Task: estimate the ML-HSE06 result for tin on the gallium site in GaInP2 (space group I-42d, tetragonal) (remark: further charges may be stable).
Answer: donor level (0/+1) below Ec 0.02 eV